Estimated by a model fitted to DFT

monoclinic O2Zr, Zn_{Zr}–Al_{Zr} center by ML-HSE06 → pair binding energy (neutral defects, isolated defects minus complex) 1.29 eV
beta-Ga2O3, Mo_{Ga}–C_{O} center by ML-estimated HSE06 → pair binding energy (Fermi level at the host's own trapped hole's level, isolated defects minus complex) -3.16 eV
diamond cubic Si, Li_{Si}–Au_{Si} center by surrogate HSE06 → pair binding energy (Fermi energy at the conduction band edge, isolated defects minus complex) 1.67 eV
zinc-blende GaAs [F-43m], Sb on Ga's site next to Te on As's site by ML-HSE06 → pair binding energy ((Sb_{Ga}-Te_{As})• from Sb_{Ga}•• + Te_{As}• + 2 e⁻, isolated defects minus complex) -0.14 eV
rutile TiO2 [P42/mnm], Ga on Ti's site next to Ge on Ti's site by estimated HSE06 → pair binding energy (neutral defects, isolated defects minus complex) 0.01 eV
cassiterite (O2Sn), N_{i}–Mo_{Sn} center by ML-estimated HSE06 → pair binding energy (Fermi energy at the conduction band edge, isolated defects minus complex) 1.19 eV
h-BN [P63/mmc], C on N's site next to Cd on B's site by ML-estimated HSE06 → pair binding energy ((C_{N}-Cd_{B})′ from C_{N}× + Cd_{B}′, isolated defects minus complex) 0.44 eV
cubic O3Y2, Cu_{i}–Ge_{Y} center by estimated HSE06 → pair binding energy ((Ge_{Y}-Cu_{i})′′′′ from Ge_{Y}′′′ + Cu_{i}′, isolated defects minus complex) 0.67 eV